Estimates for ideal, clean interfaces

At the ML-predicted r2SCAN+rVV10 level, P42/mnm CoGa3(001) on Fm-3m Co2FeSi(100) shows a work of separation of 3.7 J/m².